formula & symmetry & system & functional & remark & E(0/-1) - E_VBM [eV] \\
\hline
1:2 ordered perovskite Ba₃MgNb₂O₉ & - & N_O center & ML-HSE & further charges may be stable & 1.7 \\
ordered BeGeAs₁.₅P₀.₅ & C2 & Li_Ge center & ML-r2SCAN with HSE06 band edges & further charges may be stable & 0.1 \\
O₆PdRaTe & P312 & Sb_Te center & ML-r2SCAN with HSE06 band edges & further charges may be stable & 1.1 \\
As₂BaS₆Si & P2₁/c & S_Si center & ML-HSE & further charges may be stable & 1.6 \\
Y2Mo4O15 & P21/c & Co on Mo's site & ML-r2SCAN with HSE06 band edges & further charges may be stable & 2.1 \\
AlCdSbTe & R3m & Si_Al center & ML-r2SCAN+rVV10 with HSE06 band edges & further charges may be stable & 1.6 \\
N₂O₃Ti₃ & Cmcm & Al_Ti center & ML-HSE & further charges may be stable & 0.3 \\
MgMn₂P₂ & P3̄m1 & V_Mg center & ML-HSE & further charges may be stable & 0.1 \\
ordered MgTe₀.₅Se₀.₅ & P3m1 & Li_Mg center & ML-DD-RSH-CAM & further charges may be stable & 0.7 \\
O₇Zr₃ & P2₁/c & F_O center & ML-DD-RSH-CAM & further charges may be stable & 4.5 \\
Al₁₂GeO₂₀ & I23 & Ac_Al center & ML-r2SCAN with HSE06 band edges & further charges may be stable & 6.1 \\
ordered MgSe₀.₈S₀.₂ & Immm & Li_Mg center & ML-HSE & further charges may be stable & 0.0 \\